Estimated by a model fitted to DFT

ML-estimated r2SCAN+rVV10 run on Ag(001)/ZnGa2O4(001) (remark: this method failed a lab check: a work of adhesion's change between two substrates) finished: W_sep = 1.15 J m-2
ML-estimated r2SCAN+rVV10 run on Fm-3m LaMg3(110) on Im-3m Cr(110) finished: W_sep = 2.7 J m-2
ML-estimated r2SCAN+rVV10 run on cubic LaNi2(110) on top of monoclinic Cu2SiS3(010) (remark: this method failed a lab check: work of separation) finished: W_sep = 2.34 J m-2
ML-estimated r2SCAN+rVV10 run on trigonal ZrTe2(0001) on top of rhombohedral La2GeI2(0001) (remark: this method failed a lab check: work of separation) finished: W_sep = 0.2 J m-2
ML-estimated r2SCAN+rVV10 run on cubic Co2MnSi(111) on top of trigonal MgO2H2(0001) (remark: this method failed a lab check: work of separation) finished: W_sep = 0.66 J m-2
ML-estimated r2SCAN+rVV10 run on orthorhombic Ca3SiO(100) on top of cubic NaF(100) finished: W_sep = 0.45 J m-2
ML-estimated r2SCAN+rVV10 run on bcc Nb(100) on top of tetragonal CoSn2(110) finished: W_sep = 3.44 J m-2
ML-estimated r2SCAN+rVV10 run on orthorhombic SrHfO3(010) on top of monoclinic NdSe2(100) finished: W_sep = 1.03 J m-2
ML-estimated r2SCAN+rVV10 run on Ag(001)/Nb2C(0001) (remark: this method has passed no lab check, and failed one on pairs that react) finished: W_sep = 3.17 J m-2
ML-estimated r2SCAN+rVV10 run on Pm-3m HoRh(111) on P63/mmc Ta2GaC(0001) finished: W_sep = 4.21 J m-2
ML-estimated r2SCAN+rVV10 run on fluorite-type PrH2(110) on top of orthorhombic MoO3(100) (remark: this method failed a lab check: work of separation) finished: W_sep = 2.32 J m-2
ML-estimated r2SCAN+rVV10 run on P6/mmm YB2(10-11) on P2/c InNbO4(110) (remark: this method failed a lab check: work of separation) finished: W_sep = 2.22 J m-2